About these data: all values are estimated by a machine-learned model of the named method and are neither calculated nor measured. Some random noise has been added.

The binding energy (> 0 is attractive) for neutral defects for the Co_Ca–Vac_F center in fluorite calcium fluoride, according to ML-hybrid DFT (HSE06), is 0.04 eV.
Within the ML-hybrid DFT (HSE06) approximation, the binding energy for neutral defects (positive means attraction) for the In-Cr pair (In_Ge–Cr_i) in rutile GeO2 takes the value 3.7 eV.
The table lists the ML-hybrid DFT (HSE06) pairing energy (energy cost of separating the pair) for neutral pair from neutral constituents for the bromine–nitrogen complex (Br<sub>O</sub>–N<sub>i</sub>) in monoclinic gallium(III) oxide as about 1.33 eV.
ML-hybrid DFT (HSE06) puts the binding energy (positive if they attract) (between neutral defects) for Te on F's site next to interstitial Mn in CaF2 (Fm-3m) at 5.38 eV.
In the ML-hybrid DFT (HSE06) description of the Na-Be pair (Na_i–Be_Zn) in zinc-blende ZnTe, the binding energy Eb (energy released on pairing) for neutral defects is 0.7 eV.
In the case of the (Sb_Se–Zr_W) defect complex in 2H-tungsten(IV) selenide, the binding energy of the complex (neutral defects, positive = bound) from ML-hybrid DFT (HSE06) is about 0.3 eV.
System: N_{i}–Pt_{i} in cubic BAs (No. 216); functional: ML-hybrid DFT (HSE06); pairing energy (positive = bound) for neutral defects: 2.7 eV.
The ML-hybrid DFT (HSE06) data give the pair dissociation energy (energy needed to split the neutral pair into isolated neutral defects) for S occupying one Se site and an adsorbed Au atom on neighbouring sites in ML WSe2 as 0.31 eV.
The ML-hybrid DFT (HSE06) prediction for the E$_b$ (isolated defects minus complex) for neutral defects of the (W$_\text{i}$–Sc$_\text{Cd}$) defect complex in zincblende cadmium telluride is about 1.08 eV.
We report the ML-hybrid DFT (HSE06) binding energy E_b (neutral defects, > 0 is attractive) for a Sc–W defect pair (Sc_i–W_i) in Cu2O (Pn-3m) as 2.4 eV.
The association energy (neutral defects, isolated defects minus complex) obtained with ML-hybrid DFT (HSE06) for the carbon-carbon pair (C_Se–C_Se) in zincblende ZnSe (F-43m) is about -0.1 eV.
Property: binding energy (positive if they attract) (between neutral defects); system: Mg on the In site paired with Sr on the In site (Mg_In–Sr_In) in bixbyite In2O3 (#206); ML-hybrid DFT (HSE06) value: 0.2 eV.
For the carbon-hydrogen pair (C_i–H_O) in beta-Ga2O3 (C2/m, monoclinic), we find the ML-hybrid DFT (HSE06) pair binding energy (neutral defects, positive if bound) to be 1.45 eV.
Turning to As on O's site next to Ta on Ge's site in rutile GeO2 (P42/mnm), the ML-hybrid DFT (HSE06) binding energy (positive if they attract) (between neutral defects) amounts to 0.8 eV.
The ML-hybrid DFT (HSE06) number for the complex binding energy for neutral pair from neutral constituents (positive means attraction) of a vacancy of In next to Sb on Ga's site in CuAu-I ordered InGaAs2 (P-4m2, an ordered alloy) is 1.3 eV.
The ML-hybrid DFT (HSE06) data give the binding energy (positive if they attract) (between neutral defects) for the Pt-Zr pair (Pt(Cu)–Zr(Cu)) in Cu2O (Pn-3m, #224) as about 2.0 eV.
The predicted pair binding energy (positive = bound) for neutral pair from neutral constituents for the Si_Te–Sc_Zn complex in zinc-blende ZnTe, using ML-hybrid DFT (HSE06), is 1.8 eV.
For Ba on Zr's site next to interstitial Sc in ZrSiO4 (I41/amd), the binding energy (positive if bound) for neutral pair from neutral constituents at the ML-hybrid DFT (HSE06) level of theory is 7.4 eV.
